The following values are all machine-learning estimates of the named functional's results, rather than calculations or measurements. Some random noise has been added.

For the relaxed work of separation for an interface holding a sheet density of 1.2e15 sulfur atoms per cm² between TiN(001) and Ti-ended 211 MAX-structured Ti2AlC(0001) (remark: not checked against measurements), the ML-predicted r2SCAN value is 0.78 J/m2.
For the interface between Au(111) and Nb-ended aluminium diboride-structured NbB2(0001) containing 1.0e15 chromium atoms per square centimetre (remark: not checked against measurements), the work of separation (relaxed separated slabs minus the joined interface, per unit area, with the impurity on its preferred side) expected from ML-predicted r2SCAN is about 3.3 J/m2.
Applied to a layer of Sn(100) on a substrate of SiC(11-20) (4H type) with oxygen at an areal density of 3.7 nm^-2 sandwiched between them (remark: this method failed its lab check), ML-predicted r2SCAN+rVV10 gives the work of separation (relaxed separated slabs minus the joined interface, per unit area, with the impurity on its preferred side) as about 2.7 J/m2.
Estimated work of separation (relaxed separated slabs minus the joined interface, per unit area, with the impurity on its preferred side) for the Ir(001)/anti-CdI2-structured Nb2C(01-11) interface after the addition of an amount of sulfur equivalent to 0.17 ML (remark: this method has passed no lab check, and failed one on pairs that react) (ML-predicted r2SCAN+rVV10): 3.97 J/m2.
In ML-predicted r2SCAN+rVV10, the relaxed adhesion energy (work per area to split the interface, minimized over which surface keeps the impurity) associated with the RuAl(110)/orthorhombic perovskite-structured YAlO3(100) boundary decorated with nitrogen at 2.6 atoms per nm² (remark: this method failed a lab check: a work of adhesion's change between two substrates) is 1.5 J/m2.
The short answer is that the ML-predicted r2SCAN relaxed adhesion energy (work per area to split the interface, minimized over which surface keeps the impurity) for the AgMg(110)/CuAl2-structured W2B(101) boundary decorated with manganese at a coverage of 1.06 ML (remark: not checked against measurements) is 2.81 J/m2.
The predicted interfacial work of separation (both surfaces relaxed, impurity retained by the one that binds it more strongly) for a film of Au(111) on CuAl2-structured Ta2Si(112) with carbon impurities at 9.1e14 cm⁻² at the interface (remark: this method has passed no lab check, and failed one on pairs that react), using ML-predicted r2SCAN+rVV10, is 1.6 J/m2.
We consider Nb(110) bonded to rock salt-structured TiN(110) with 9.1 atoms/nm² of sulfur in between (remark: not checked against measurements), for which the ML-predicted r2SCAN work of separation after relaxation is 1.78 J/m2.
With exchange and correlation described by ML-predicted r2SCAN+rVV10, the relaxed interfacial work of separation for La(111) in contact with fluorite-structured CaF2(110) across an interface containing sulfur impurities at 1.3e15 cm⁻² (remark: this method failed a lab check: a work of adhesion's change between two substrates) is about 0.33 J/m2.
Next is Co(0001) on rock salt-structured TiC(110) with a sheet density of 6.6e14 nitrogen atoms per cm² where the two meet (remark: not checked against measurements), where ML-predicted r2SCAN puts the relaxed separation work (lower of the values for leaving the impurity on the film or on the substrate) at 3.9 J/m2.
Within the ML-predicted r2SCAN approximation, the work of separation after relaxation for Pd(001) on wurtzite-structured ZnO(10-10) with an amount of chlorine equivalent to 1/4 ML trapped beneath the film (remark: not checked against measurements) takes the value about 0.23 J/m2.
The relaxed work of separation (cost per unit area of detaching the film, with the impurity on the more favourable face) for the Pb(001)-on-β-YF3-structured YF3(001) interface carrying 4.6 atoms of hydrogen per square nanometre (remark: not checked against measurements), according to ML-predicted r2SCAN, is 0.3 J/m2.
Q: What is the ML-predicted r2SCAN relaxed separation work (lower of the values for leaving the impurity on the film or on the substrate) for the CuPd(110)/GeO2(110) (rutile type) boundary decorated with 0.88 ML of hydrogen (remark: not checked against measurements)? A: about 0.2 J/m2.
Note on the interface between Ir(001) and rock salt-structured TiN(001) containing 5.0e14 atoms/cm² of titanium (remark: this method has passed no lab check, and failed one on pairs that react): relaxed separation energy per unit area with ML-predicted r2SCAN+rVV10 is about 3.25 J/m2.
For Cr(110)/A-type sesquioxide-structured La2O3(0001) with 1.1e15 nitrogen atoms per square centimetre between film and substrate (remark: this method failed a lab check: a work of adhesion's change between two substrates), the ML-predicted r2SCAN+rVV10 relaxed separation work is 1.4 J/m2.
The ML-predicted r2SCAN prediction for the relaxed interfacial work of separation of W(110) on wurtzite-structured ZnO(10-10) with 3.0 atoms/nm² of nitrogen where the two meet (remark: not checked against measurements) is about 1.6 J/m2.
The ML-predicted r2SCAN+rVV10 value of the relaxed separation work (lower of the values for leaving the impurity on the film or on the substrate) for a layer of Ag(111) on a substrate of SiO2(001) (α-cristobalite type) with 7.6e14 atoms/cm² of oxygen sandwiched between them (remark: this method failed a lab check: a work of adhesion's change between two substrates) is 2.6 J/m2.
